At the ML-r2SCAN+rVV10 level, the TiN(001)/Ti-terminated PbTiO3(100) interface (remark: this method failed a lab check) shows a W_sep of 1.94 J/m2. At the ML-r2SCAN, quasi-harmonic to first order level, MgHg3Te2Se2 (space group I-42m) shows a mean linear thermal expansion coefficient at 300 K from r2SCAN of 4.8 ×10⁻⁶ K⁻¹. According to ML-r2SCAN with HSE06 band edges, the Fe_Sn defect in spinel SnInCuS4 (space group Imma) (in the growth limit that most favours this defect) (remark: further charges may be stable) has a formation energy for E_F in the middle of the band gap of 0.83 eV. According to ML-r2SCAN+rVV10, Al2Mg2Te5 (space group P-3m1) has an effective mass of a hole (m*_h) of 1.25 m0. At the ML-r2SCAN+rVV10 level, C12H22Co5O14 (space group P-1) shows an effective mass of a hole (m*_h) of 27.1 m0. According to ML-r2SCAN meta-GGA, Hf20Si3GeN16 (001) (space group Cm) has a work function φ of 4.20 eV. At the ML-r2SCAN+rVV10 with HSE06 band edges level, the Cu3Au(111)/β-gallia-type Ga2O3(010) interface shows an n-SBH of 1.43 eV. According to ML-r2SCAN meta-GGA, melt-quenched amorphous Ge54Se46 (at.%) (remark: a learned potential made the glass) has an ε(0) of 21.4. According to ML-r2SCAN with HSE06's shift, amorphous Hf51Sr32Lu17 oxide (remark: a learned potential made the glass; this method failed a lab check) has a predicted optical gap E_opt from Tauc extrapolation of 5.38 eV. According to ML-r2SCAN meta-GGA, SnBrF (space group Pna21) (remark: without LO-TO splitting) has a top zone-centre optical mode of 351 1/cm. According to ML-r2SCAN meta-GGA, melt-quenched amorphous Hf0.64Al0.23Zr0.13O0.269N1.077 (remark: a learned potential made the glass) has an ε(0) of 23.6. At the ML-r2SCAN meta-GGA level, the (0001) surface of SrMgInSbO6 (space group R3) shows a surface formation energy of 1.07 J/m2. At the ML-r2SCAN+rVV10 level, C40H24F4Ta2S8Ru2 (space group P-1) shows a modulus of rigidity of 6.9 GPa. According to ML-HSE06 hybrid DFT, Rb3TiF6 (space group Immm) has a predicted electronic band gap of 3.10 eV. According to ML-r2SCAN with HSE06 band edges, the Nb3Ga2–SiGe(001) interface (remark: this method failed a lab check) has an n-SBH of 0.53 eV. According to ML-r2SCAN meta-GGA, VBiO4 (space group P-43m) (remark: without LO-TO splitting) has a top zone-centre optical mode of 899 1/cm. At the ML-r2SCAN meta-GGA level, a-W35Mo35Mn30 (at.%) (remark: a learned potential made the glass) shows a mass density of 12.60 g cm⁻³. According to ML-r2SCAN meta-GGA, a-Zr82Hf12B6 (at.%) (remark: a learned potential made the glass; the modulus is about 15% above a fully relaxed glass's) has a modulus of elasticity of 69 GPa. According to ML-r2SCAN meta-GGA, the Zr3Fe–Ga2AsSb(001) interface has an interface energy of -0.65 J/m2. According to ML-r2SCAN meta-GGA, amorphous SiO2/HfO2 with a mixed-oxide dipole layer (50% Dy, 50% U, 3.6×10¹⁴ cations/cm²) (remark: a learned potential made the glass; this method failed a lab check; the HfO2 is largely crystalline) has a threshold voltage shift of -0.189 V. At the ML-r2SCAN+rVV10 with HSE06 band edges level, AuSn(10-11) [P63/mmc] deposited on SrMg2As2(0001) [P-3m1], lattice match 2 (remark: this method failed a lab check) shows an n-SBH of 1.06 eV. At the ML-r2SCAN+U+rVV10 level, CrAl7Be4O16 (space group Pm) shows an effective mass of electrons of 16.1 m0. According to ML-HSE06 + SOC, the interface of InAlP (In fraction 0.875) with AlGaAs (Al fraction 0.375), coherently strained to (001)-oriented AlAs0.25Sb0.75 (remark: this method failed a lab check) has a band offset CBM(Al0.375Ga0.625As) − CBM(In0.875Al0.125P) of 0.00 eV. At the ML-r2SCAN+rVV10 with HSE06 band edges level, monolayer h-BN on Tl(0001) (remark: this method failed a lab check) shows an n-SBH of 2.17 eV.